Machine-learning estimates, not calculations

When cubic BaNbO<sub>3</sub> (100)/tetragonal CuAlSe<sub>2</sub> (110) is calculated with ML-predicted r²SCAN+rVV10 (remark: this method failed a lab check: work of separation), the ideal work of separation (W<sub>sep</sub>) is 0.99 J m⁻². When R-3m Y2C(0001) on P6/mmm YB2(11-20) is calculated with ML-predicted r²SCAN+rVV10, the ideal work of separation (W<sub>sep</sub>) is 2.05 J m⁻². We ran ML-predicted r²SCAN+rVV10 on cubic ZnSe<sub>2</sub> (100)/tetragonal FeGa<sub>3</sub> (001) and found that its ideal work of separation (W<sub>sep</sub>) is 2.35 J m⁻². We ran ML-predicted r²SCAN+rVV10 on cubic SrSe (100)/cubic RuSe<sub>2</sub> (100) and found that its ideal work of separation (W<sub>sep</sub>) is 0.7 J m⁻². When Zn(0001) on BeAl2O4(100) (olivine structure) is calculated with ML-predicted r²SCAN+rVV10 (remark: this method failed a lab check: a work of adhesion's change between two substrates), the separation work is 1.09 J m⁻². When P213 RuSi(110) on R-3m NaScO2(10-14) is calculated with ML-predicted r²SCAN+rVV10, the ideal work of separation (W<sub>sep</sub>) is 1.2 J m⁻². We ran ML-predicted r²SCAN+rVV10 on cubic VIr<sub>3</sub> (100)/monoclinic AlNbO<sub>4</sub> (20-1) (remark: this method failed a lab check: work of separation) and found that its ideal work of separation (W<sub>sep</sub>) is 1.33 J m⁻². We ran ML-predicted r²SCAN+rVV10 on Fm-3m RbI(100) on I4/mmm CsAuCl3(112) and found that its ideal work of separation (W<sub>sep</sub>) is 0.13 J m⁻². When hexagonal Ti<sub>2</sub>InN (0001)/monoclinic MoTe<sub>2</sub> (001) is calculated with ML-predicted r²SCAN+rVV10, the ideal work of separation (W<sub>sep</sub>) is 2.12 J m⁻². We ran ML-predicted r²SCAN+rVV10 on Pm-3m VIr3(110) on Fm-3m HgF2(110) (remark: this method failed a lab check: work of separation) and found that its ideal work of separation (W<sub>sep</sub>) is 2.98 J m⁻². We ran ML-predicted r²SCAN+rVV10 on trigonal Ti<sub>6</sub>O (0001)/rhombohedral Bi<sub>2</sub>GeTe<sub>4</sub> (0001) (remark: this method failed a lab check: work of separation) and found that its ideal work of separation (W<sub>sep</sub>) is 1.88 J m⁻². We ran ML-predicted r²SCAN+rVV10 on cubic Rb<sub>2</sub>Te (111)/hexagonal AlN (0001)A and found that its ideal work of separation (W<sub>sep</sub>) is 0.81 J m⁻². We ran ML-predicted r²SCAN+rVV10 on the Pb (001)/MgO (110) interface (remark: this method failed a lab check: a work of adhesion's change between two substrates) and found that its separation work is 0.79 J m⁻². When P2/c ZnWO4(010) on R-3m CuGaO2(01-12) is calculated with ML-predicted r²SCAN+rVV10, the ideal work of separation (W<sub>sep</sub>) is 0.59 J m⁻². We ran ML-predicted r²SCAN+rVV10 on rhombohedral RbHoSe<sub>2</sub> (11-20)/rhombohedral LaCuO<sub>2</sub> (01-12) and found that its ideal work of separation (W<sub>sep</sub>) is 0.89 J m⁻². When hexagonal AuSn (10-10)/hexagonal Zr (0001) is calculated with ML-predicted r²SCAN+rVV10, the ideal work of separation (W<sub>sep</sub>) is 2.89 J m⁻². When rhombohedral PtCoO<sub>2</sub> (0001)/rhombohedral Ba<sub>3</sub>As<sub>2</sub>O<sub>8</sub> (0001) is calculated with ML-predicted r²SCAN+rVV10 (remark: this method failed a lab check: work of separation), the ideal work of separation (W<sub>sep</sub>) is 1.3 J m⁻². We ran ML-predicted r²SCAN+rVV10 on a film of hexagonal ruthenium(0001) on tetragonal copper zinc germanium sulfide (103) (remark: this method failed a lab check: work of separation) and found that its ideal work of separation (W<sub>sep</sub>) is 2.48 J m⁻². We ran ML-predicted r²SCAN+rVV10 on Fm-3m NbN(100) on Fm-3m HoN(100) (remark: this method failed a lab check: work of separation) and found that its ideal work of separation (W<sub>sep</sub>) is 1.5 J m⁻². We ran ML-predicted r²SCAN+rVV10 on orthorhombic ScGe<sub>2</sub> (010)/orthorhombic Ca<sub>2</sub>Si (001) (remark: this method failed a lab check: work of separation) and found that its ideal work of separation (W<sub>sep</sub>) is 1.72 J m⁻². When Pm-3m TmTl(110) on Pnma PtSi(011) is calculated with ML-predicted r²SCAN+rVV10, the ideal work of separation (W<sub>sep</sub>) is 2.46 J m⁻². When orthorhombic ZrSi (010)/cubic Ag (110) is calculated with ML-predicted r²SCAN+rVV10, the ideal work of separation (W<sub>sep</sub>) is 1.97 J m⁻². When P4/nmm LaCuOS(001) on Ibam Na3AgO2(001) is calculated with ML-predicted r²SCAN+rVV10, the ideal work of separation (W<sub>sep</sub>) is 1.75 J m⁻². When orthorhombic LaInO<sub>3</sub> (100)/monoclinic Ca<sub>3</sub>WO<sub>6</sub> (010) is calculated with ML-predicted r²SCAN+rVV10, the ideal work of separation (W<sub>sep</sub>) is 2.63 J m⁻². When R-3m Y2C(10-14) on Cmcm BaPd(010) is calculated with ML-predicted r²SCAN+rVV10, the ideal work of separation (W<sub>sep</sub>) is 0.93 J m⁻². We ran ML-predicted r²SCAN+rVV10 on tetragonal Mo<sub>2</sub>N (100)/cubic YbHg (100) and found that its ideal work of separation (W<sub>sep</sub>) is 2.41 J m⁻². When trigonal SiTe<sub>2</sub> (10-10)/cubic CuAu<sub>3</sub> (110) is calculated with ML-predicted r²SCAN+rVV10, the ideal work of separation (W<sub>sep</sub>) is 1.24 J m⁻². We ran ML-predicted r²SCAN+rVV10 on tetragonal Zr<sub>3</sub>Si (100)/tetragonal Ba<sub>2</sub>HfS<sub>4</sub> (001) (remark: this method failed a lab check: work of separation) and found that its ideal work of separation (W<sub>sep</sub>) is 1.34 J m⁻². We ran ML-predicted r²SCAN+rVV10 on cubic PrB<sub>6</sub> (111)/hexagonal NbGe<sub>2</sub> (0001) and found that its ideal work of separation (W<sub>sep</sub>) is 2.26 J m⁻². When hexagonal NbN (10-10)/monoclinic MoO<sub>2</sub> (010) is calculated with ML-predicted r²SCAN+rVV10, the ideal work of separation (W<sub>sep</sub>) is 0.84 J m⁻². When Pm-3m ThTe(110) on Ia-3 Dy2O3(110) is calculated with ML-predicted r²SCAN+rVV10 (remark: this method failed a lab check: work of separation), the ideal work of separation (W<sub>sep</sub>) is 1.89 J m⁻². We ran ML-predicted r²SCAN+rVV10 on cubic SrPd<sub>2</sub> (111)/cubic LaRu<sub>2</sub> (111) and found that its ideal work of separation (W<sub>sep</sub>) is 2.65 J m⁻².